Ni15Zn4Sb (P4/mmm, #123) by ML-DFT (r2SCAN) -> bulk modulus B 190 GPa
Ca6La4AsS2N3 (Amm2, #38) by ML-r2SCAN+rVV10 -> free-carrier plasma energy without interband screening 2.0 eV
BaAgN (P3m1, #156) by ML-DFT (r2SCAN) -> E 51 GPa
Y2PtAu3Ga4 (P-4m2, #115) by ML-DFT (r2SCAN) -> Q_LSP (−ε′/ε″) at 633 nm 0.5